Estimated by a model fitted to DFT

{"compound": "monoclinic hafnia", "space_group": "P2_1/c, no. 14", "system": "vanadium interstitial complexed with the Cu interstitial", "method": "estimated hybrid DFT (HSE06)", "pair binding energy for neutral defects (energy cost of separating the pair) [eV]": 1.01}
{"compound": "4H-SiC", "system": "Sn on C's site next to interstitial Cu", "method": "ML-estimated HSE06", "binding energy (positive if they attract) (Fermi level at the valence band's top) [eV]": -0.21}
{"compound": "hexagonal GeO2", "system": "Sn on the Ge sublattice next to Ba at a site normally held by Ge", "method": "ML-estimated HSE06", "remark": "shallow levels aren't counted", "-1/-2 level relative to the VBM [eV]": 2.95}
{"compound": "wurtzite AlN", "space_group": "P63mc", "system": "P_N substitutional defect and W occupying one Al site on neighbouring sites", "method": "ML-predicted HSE06", "association energy for P_N(0) + W_Al(+3) → P_N–W_Al(+3) [eV]": 0.68}
{"compound": "wurtzite ZnO", "system": "Y on Zn's site next to interstitial Zn", "method": "ML-estimated HSE06", "defect-pair binding energy for Y_Zn(+1) + Zn_i(+2) + 2 e⁻ → Y_Zn–Zn_i(+1) [eV]": -0.24}
{"compound": "Cu2O", "space_group": "Pn-3m", "system": "interstitial Si in charge state +4, cuprite", "method": "ML-predicted r2SCAN", "migration barrier [eV]": 1.12}
{"compound": "hexagonal GaN", "system": "complex of a P atom occupying a N site and a Cr_i interstitial", "method": "ML-predicted HSE06", "binding energy (positive if they attract) (P_N(0) + Cr_i(+1) → P_N–Cr_i(+1)) [eV]": 0.32}
{"compound": "zinc-blende ZnSe", "system": "interstitial Be next to interstitial Zn", "method": "ML-predicted HSE06", "binding energy (positive if they attract) (Fermi level at mid-gap) [eV]": -0.91}
{"compound": "bixbyite Sc2O3", "system": "Zr occupying one Sc site immediately neighbouring an interstitial N atom", "method": "ML-HSE06", "binding energy for Zr_Sc(+1) + N_i(-1) → Zr_Sc–N_i(0) [eV]": 0.64}
{"compound": "2H-MoS2", "system": "Ge on Mo's site next to Sc on Mo's site", "method": "ML-estimated HSE06", "remark": "shallow levels aren't counted", "(-2/-3) level measured from the valence band maximum [eV]": 1.03}
{"compound": "Hf0.5Zr0.5O2 in hafnia's polar orthorhombic form, with Hf and Zr in alternate (001) planes", "system": "B_Hf-N_O pair", "method": "ML-HSE06", "binding energy, neutral complex from neutral partners [eV]": 2.19}
{"compound": "rutile SnO2", "system": "Al on Sn's site next to Y on Sn's site", "method": "surrogate HSE06", "remark": "shallow levels aren't counted", "transition level above valence band (+1/0) [eV]": 0.41}
{"compound": "litharge-type SnO", "system": "carbon substituting for oxygen paired with a tin vacancy", "method": "ML-HSE06", "binding energy (positive if they attract) (C_O(+4) + v_Sn(-2) → C_O–v_Sn(+2)) [eV]": 3.64}
{"compound": "bixbyite In2O3", "space_group": "Ia-3", "system": "substitutional Mo on the In site in the first coordination shell of Fe on the In sublattice", "method": "ML-estimated HSE06", "charge-conserving binding energy for Fe_In(0) + Mo_In(+2) → Fe_In–Mo_In(+2) [eV]": 0.56}
{"compound": "silicon", "system": "Pd occupying one Si site in the first coordination shell of substitutional Bi on the Si site", "method": "ML-estimated HSE06", "remark": "shallow levels aren't counted", "charge transition level (+1/0) below the conduction band minimum [eV]": 0.64}
{"compound": "zinc-blende GaAs", "space_group": "F-43m", "system": "Ba on Ga's site next to Cd on Ga's site", "method": "surrogate HSE06", "reaction energy gain for Ba_Ga(+1) + Cd_Ga(-1) + h⁺ → Ba_Ga–Cd_Ga(+1) [eV]": 0.42}
{"compound": "cubic BN", "system": "single Cu interstitial in the first coordination shell of F at an interstitial site", "method": "ML-HSE06", "remark": "shallow levels aren't counted", "position of the 0/-2 level above the VBM [eV]": 5.54}
{"compound": "theta-Al2O3", "system": "Ge occupying one Al site as a nearest neighbour of one Mg atom in place of a host Al atom", "method": "estimated HSE06", "binding energy (positive if they attract) (Ge_Al(+1) + Mg_Al(0) → Ge_Al–Mg_Al(+1)) [eV]": 0.13}
{"compound": "zinc-blende ZnTe", "system": "Na_Zn-Ti_Zn pair", "method": "surrogate HSE06", "binding energy with the Fermi level at mid-gap [eV]": 0.09}
{"compound": "rhombohedral perovskite LaAlO3", "system": "Nb on Al's site next to Si on La's site", "method": "ML-HSE06", "association energy for Nb_Al(0) + Si_La(+1) → Nb_Al–Si_La(+1) [eV]": 0.83}
{"compound": "monoclinic ZrO2", "space_group": "P21/c", "system": "Li_Zr-H_i complex", "method": "estimated HSE06", "fixed-charge binding energy for Li_Zr(-3) + H_i(-1) → Li_Zr–H_i(-4) [eV]": -0.26}
{"compound": "wurtzite BeO", "system": "complex of Ge replacing a Be atom and a N interstitial", "method": "estimated HSE06", "defect-pair binding energy for Ge_Be(0) + N_i(-3) → Ge_Be–N_i(-3) [eV]": 1.68}
{"compound": "α-quartz SiO2", "system": "phosphorus on the silicon site beside beryllium on the silicon site", "method": "surrogate HSE06", "fixed-charge binding energy for Be_Si(-2) + P_Si(+1) → Be_Si–P_Si(-1) [eV]": 2.49}
{"compound": "InGaZnO4", "space_group": "P2/m", "system": "Ge_Ga-Ge_Zn complex, an ordered alloy", "method": "surrogate HSE06", "association energy for Ge_Ga(+1) + Ge_Zn(+2) → Ge_Ga–Ge_Zn(+3) [eV]": -0.65}
{"compound": "cubic BAs", "space_group": "F-43m", "system": "Ba-on-B substitution and interstitial H on neighbouring sites", "method": "ML-predicted HSE06", "binding energy (positive if they attract) (Ba_B(-1) + H_i(0) → Ba_B–H_i(-1)) [eV]": 0.67}
{"compound": "TiSi2", "system": "Mg(Ti) diffusing via V(Ti), C54", "method": "surrogate r2SCAN", "migration barrier [eV]": 3.87}
{"compound": "zircon, ZrSiO4", "system": "Li on Zr's site next to Re on Zr's site", "method": "surrogate HSE06", "binding energy (positive if they attract) (Li_Zr(-3) + Re_Zr(+2) → Li_Zr–Re_Zr(-1)) [eV]": 1.84}
{"compound": "germanium", "system": "complex of an As atom occupying a Ge site and a La atom occupying a Ge site", "method": "surrogate HSE06", "binding energy (positive if they attract) (As_Ge(+1) + La_Ge(-1) → As_Ge–La_Ge(0)) [eV]": 0.86}
{"compound": "GaSb", "system": "Ca_Ga–V_Ga pair in charge state -4, zinc-blende", "method": "ML-predicted HSE06", "migration enthalpy [eV]": 2.18}
{"compound": "hexagonal La2O3", "space_group": "P-3m1", "system": "P_La substitution next to a Sr atom occupying a La site", "method": "estimated HSE06", "remark": "shallow levels aren't counted", "(-1/-3) level measured from the valence band maximum [eV]": 4.44}
{"compound": "C", "space_group": "Fd-3m", "system": "oxygen on the carbon site paired with a F_i interstitial", "method": "surrogate HSE06", "binding energy (positive if they attract) (O_C(+2) + F_i(-1) → O_C–F_i(+1)) [eV]": 5.27}
{"compound": "zinc-blende CdTe", "system": "substitutional iodine on the tellurium sublattice paired with interstitial sodium", "method": "ML-estimated HSE06", "remark": "shallow levels aren't counted", "CBM-referenced depth of ε(+2/0) [eV]": 0.09}